Estimated by a model fitted to DFT

cubic FeCo (110)/cubic BaSnO₃ (100) stack | ML-estimated r²SCAN+rVV10 (remark: this method failed a lab check: work of separation) | ideal work of separation: 1.96 J/m^2
rutile IrO₂ (110)/cubic Mo₃Ge (100) stack | ML-estimated r²SCAN+rVV10 | ideal work of separation: 3.63 J/m^2
TaN (101̄0) [P6̄m2]/CsCl-type TmTl (100) stack | ML-estimated r²SCAN+rVV10 | ideal work of separation: 3.09 J/m^2
monoclinic Ir₄Si₅ (100)/hexagonal MgB₂ (0001) stack | ML-estimated r²SCAN+rVV10 | ideal work of separation: 3.06 J/m^2
tetragonal Ti₅Se₄ (110)/tetragonal WSi₂ (001) stack | ML-estimated r²SCAN+rVV10 | ideal work of separation: 1.43 J/m^2
orthorhombic OsP₂ (001)/tetragonal CuAlS₂ (101) stack | ML-estimated r²SCAN+rVV10 | ideal work of separation: 1.45 J/m^2
Pm-3m NbIr3(100) on I4/mmm Ba3In2O6(001) | ML-estimated r²SCAN+rVV10 (remark: this method failed a lab check: work of separation) | ideal work of separation: 2.06 J/m^2
cubic ZnSe (110)/cubic SrTiO₃ (100) stack | ML-estimated r²SCAN+rVV10 | ideal work of separation: 0.56 J/m^2
Cccm SrGa2Te4(010) on R-3m MgAl2Se4(0001) | ML-estimated r²SCAN+rVV10 | ideal work of separation: 0.23 J/m^2
fcc Pt (100)/orthorhombic ZrSi (010) stack | ML-estimated r²SCAN+rVV10 | ideal work of separation: 5.09 J/m^2
P63/mcm Nb5N6(0001) on Pmmn TaNi3(010) | ML-estimated r²SCAN+rVV10 | ideal work of separation: 3.38 J/m^2
rhombohedral PdCoO₂ (011̄2)/orthorhombic Cr₃C₂ (101) stack | ML-estimated r²SCAN+rVV10 | ideal work of separation: 3.27 J/m^2
cubic PtSn₂ (111)/cubic NaCl (110) stack | ML-estimated r²SCAN+rVV10 (remark: this method failed a lab check: work of separation) | ideal work of separation: 0.34 J/m^2
Fm-3m Fe3Al(100) on P63mc KSnAs(10-10) | ML-estimated r²SCAN+rVV10 (remark: this method failed a lab check: work of separation) | ideal work of separation: 1.96 J/m^2
Pb (001) deposited on CoSi₂ (111) (fluorite type) | ML-estimated r²SCAN+rVV10 (remark: this method has passed no lab check, and failed one on pairs that react) | ideal work of separation: 1.7 J/m^2
Pnnm CuSe2(001) on Pna21 MgSiN2(100) | ML-estimated r²SCAN+rVV10 (remark: this method failed a lab check: work of separation) | ideal work of separation: 1.61 J/m^2